* V in Pt at 850 K: ML-r2SCAN Gibbs energy of GB segregation 0.02 eV
* Al(Ba) alloy at 500 K: ML-r2SCAN Gibbs energy of GB segregation -2.25 eV
* Zr in Al at 900 K: ML-r2SCAN Gibbs energy of GB segregation -0.42 eV
* Tl in an hcp Co matrix (T = 650 K): ML-r2SCAN Gibbs energy of GB segregation -0.82 eV
* Al(Se) alloy at 900 K: ML-r2SCAN Gibbs energy of GB segregation -0.87 eV
* Cu(P) alloy at 550 K: ML-r2SCAN Gibbs energy of GB segregation -0.87 eV
* W(Re) alloy at 550 K: ML-r2SCAN Gibbs energy of GB segregation -0.58 eV
* Cu(Br) alloy at 500 K: ML-r2SCAN Gibbs energy of GB segregation -1.15 eV
* O in Al at 550 K: ML-r2SCAN Gibbs energy of GB segregation -0.33 eV
* Al(Rh) alloy at 800 K: ML-r2SCAN Gibbs energy of GB segregation -0.51 eV
* Tl in Pt at 500 K: ML-r2SCAN Gibbs energy of GB segregation -0.47 eV
* Ti(Nb) alloy at 700 K: ML-r2SCAN Gibbs energy of GB segregation -0.26 eV
* Ag(Br) alloy at 500 K: ML-r2SCAN Gibbs energy of GB segregation -0.55 eV
* Pt(W) alloy at 550 K: ML-r2SCAN Gibbs energy of GB segregation -0.04 eV
* Ti(Sr) alloy at 600 K: ML-r2SCAN Gibbs energy of GB segregation -0.49 eV
* Tl in Ag at 850 K: ML-r2SCAN Gibbs energy of GB segregation -0.23 eV
* W(Ba) alloy at 700 K: ML-r2SCAN Gibbs energy of GB segregation -3.07 eV
* Ta(Mg) alloy at 500 K: ML-r2SCAN Gibbs energy of GB segregation -0.65 eV
* Cu(Au) alloy at 700 K: ML-r2SCAN Gibbs energy of GB segregation -0.32 eV
* Pd(Te) alloy at 500 K: ML-r2SCAN Gibbs energy of GB segregation -0.55 eV
* N in Ru at 450 K: ML-r2SCAN Gibbs energy of GB segregation -1.19 eV
* Ag(Zn) alloy at 750 K: ML-r2SCAN Gibbs energy of GB segregation -0.14 eV
* Co(P) alloy at 550 K: ML-r2SCAN Gibbs energy of GB segregation -0.88 eV
* K in Mo at 500 K: ML-r2SCAN Gibbs energy of GB segregation -2.30 eV
* Ni(Br) alloy at 800 K: ML-r2SCAN Gibbs energy of GB segregation -1.24 eV
* Nb in Ir at 600 K: ML-r2SCAN Gibbs energy of GB segregation -0.33 eV
* Al(N) alloy at 450 K: ML-r2SCAN Gibbs energy of GB segregation -0.39 eV
* Rh(V) alloy at 750 K: ML-r2SCAN Gibbs energy of GB segregation -0.12 eV
* Mo(Sr) alloy at 550 K: ML-r2SCAN Gibbs energy of GB segregation -2.24 eV
* Al(Ga) alloy at 750 K: ML-r2SCAN Gibbs energy of GB segregation -0.24 eV
* Ti(N) alloy at 600 K: ML-r2SCAN Gibbs energy of GB segregation -0.06 eV
* Ir(Be) alloy at 450 K: ML-r2SCAN Gibbs energy of GB segregation -0.69 eV